# Neural-network predictions for possibly hypothetical materials (not calculations)

At the ML-r2SCAN+U level, ReW(PO4)2 (C2/m) shows an electron effective mass of 3.3 electron masses.
According to ML-HSE06 with spin-orbit coupling where it matters, over all directions, AgGe3BiSe7 (Cm) has an electron effective mass of 0.39 electron masses.
According to ML-r2SCAN, WCuGdKO6 (P21) has an electron effective mass of 7.5 electron masses.
According to ML-r2SCAN+rVV10, C15H14FNO4 (P1) has an electron effective mass of 8.4 electron masses.
According to ML-r2SCAN+U, VAl2Ba2AsO12 (C2) has an electron effective mass of 9.1 electron masses.
At the ML-r2SCAN+rVV10 level, C13H15BrO4 (C2/m) shows an electron effective mass of 7.3 electron masses.
At the ML-r2SCAN+U level, SnCoBi2O6 (R-3m) shows an electron effective mass of 0.71 electron masses.
According to ML-r2SCAN+rVV10, LaSc2Mn6Se6S3 (Cmm2) has an electron effective mass of 2.8 electron masses.
At the ML-r2SCAN+U+rVV10 level, VSrTlBr6 (C2) shows an electron effective mass of 7.7 electron masses.
According to ML-r2SCAN, Ag2Mo3O10 (C2/m) has an electron effective mass of 3.9 electron masses.
At the ML-r2SCAN+rVV10 level, AlCuLa2Se5 (Pm) shows an electron effective mass of 0.67 electron masses.
According to ML-r2SCAN+rVV10, without spin-orbit coupling, over all directions, Pa3Tl9InGaTe15 (Cmmm) has an electron effective mass of 2.33 electron masses.
At the ML-r2SCAN level, Be2BaK2F8 (R-3m) shows an electron effective mass of 0.57 electron masses.
According to ML-r2SCAN, U2AcK3O9 (P-1) has an electron effective mass of 29 electron masses.
At the ML-r2SCAN level, SrInSeO5H (P21/m) shows an electron effective mass of 0.73 electron masses.
At the ML-r2SCAN level, HfGe4O10 (C2/m) shows an electron effective mass of 0.36 electron masses.